Approximate values: calculated results with some random noise added.

The approximate r2SCAN meta-GGA number for the pairing energy (Y_Al⁰ + Vac_Al¹⁻ -> (Y_Al-Vac_Al)¹⁻, isolated defects minus complex) of the yttrium-vacancy pair (Y_Al–Vac_Al) in corundum (Al₂O₃) (remark: Y_Al–v_Al can rearrange into a lower defect; v_Al can rearrange into a lower defect) is 0.6 eV.
Result for the oxygen-nitrogen pair (O_C–Nᵢ) in 4H-SiC (P6₃mc, no. 186) (remark: O_C–N_i(0) can rearrange into a lower defect; O_C–N_i can rearrange into a lower defect; N_i can rearrange into a lower defect), approximate HSE06 hybrid DFT level, pairing energy (O_C¹⁺ + Nᵢ¹⁻ -> (O_C-Nᵢ)⁰, isolated defects minus complex): about 2.71 eV.
The table lists the approximate r2SCAN+rVV10 work of adhesion W_adh for rigid separation for the Pd (111)/single-layer TiS₃ contact (remark: the sheet didn't stay whole) as about 1.71 J m-2.
Question: For the indium-copper pair (In_Hf–Cuᵢ) in baddeleyite-type HfO₂, what is the (1+/2+) level relative to the valence band maximum in approximate PBE0? Answer: 1.6 eV.
According to approximate r2SCAN+rVV10 with HSE06 band edges, the conduction band discontinuity ΔE_c (positive if higher in C) for the cubic C (110)/monoclinic BiSe₂ (100) interface equals 2.35 eV.
Next is Sn replacing Al or Ga at the interface of AlN grown on GaN(0001) (2D concentration of 2.85×10¹⁴ atoms per cm²), where approximate HSE06 hybrid DFT puts the E(Ga site, bulk GaN) − E(main interface site) at -0.08 eV.
Result for the carbon impurity occupying germanium site 3 in plane 2, surrounded by 1 Ge and 3 Si, at an amorphous Ti₀.₃₃(Si,Ge)0.67 contact on Si₀.₅Ge₀.₅ (sample 1), approximate HSE06 + spin-orbit coupling level, ΔE_seg (bulk reference): -0.09 eV.
Using approximate HSE06 + spin-orbit coupling, we find that the ΔE_seg (bulk reference) for B for Ge in plane 3 (site 3, with 2 Ge and 2 Si as neighbours) at a contact of amorphous Ti0.50(Si,Ge)0.50 on Si0.5Ge0.5, sample 1 is about -0.7 eV.
Using approximate HSE06 + spin-orbit coupling, we find that the conduction band discontinuity ΔE_c (positive if higher in InAs₀.₆₂₅P₀.₃₇₅) for the In₀.₃₇₅Al₀.₆₂₅As/InAs₀.₆₂₅P₀.₃₇₅ interface on a (001) InP substrate is -0.83 eV.
We report the approximate HSE06 hybrid DFT partitioning energy (bulk Ge minus bulk Si) for substitutional Tl on Ge or Si sites at the Ge/Si(110) interface (2D concentration of 1.59×10¹⁴ atoms per cm²) as about -0.36 eV.
The E(d = 4.37 Å) − E(nearest pair) for q = -1 (lowest found) obtained with approximate r2SCAN meta-GGA for the lithium-oxygen pair (Li_Al–O_N) in AlN is 1.0 eV.
Approximate HSE06 hybrid DFT predicts the metastable (1-/0) level's depth below the conduction band minimum for the magnesium-tantalum pair (Mg_Zr–Ta_Zr) in monoclinic ZrO₂ (P2₁/c, no. 14) to be 4.5 eV.
Within the approximate r2SCAN+rVV10 with HSE06 band edges approximation, the conduction band discontinuity ΔE_c (positive if higher in WTe₂) for the 2D heterostructure WTe₂/ZrS₂ (remark: unreliable, as it has next to no gap) takes the value about 1.22 eV.
Using approximate HSE06 hybrid DFT, we find that the pairing energy (neutral defects, isolated defects minus complex) for the manganese-hydrogen pair (Mn_Ga–Hᵢ) in GaN is about 2.9 eV.
We consider the 2D heterostructure WTeS/arsenene, for which the approximate r2SCAN+rVV10 with HSE06 band edges conduction band discontinuity ΔE_c (positive if higher in WTeS) is -1.00 eV.
The short answer is that the approximate r2SCAN meta-GGA E_m in the (0 1 0) plane (upper bound) for interstitial gold diffusion in ordered ferroelectric HfZrO₄ (q=+3) (remark: r2SCAN's barrier changed by +0.33 eV from the smaller supercell to the larger, so it may not be converged in the cell's size) is 2.37 eV.
The approximate r2SCAN+rVV10 with HSE06 band edges functional places the conduction band discontinuity ΔE_c (positive if higher in SrFI) for the 2D heterostructure SrFI/SnS at about 1.15 eV.
For a system consisting of the hafnium-nitrogen pair (Hf_La–N_O) in A-La₂O₃ (remark: Hf_La–N_O(+5) may not be converged), the approximate r2SCAN meta-GGA metastable (4+/5+) level relative to the valence band maximum is 0.74 eV.
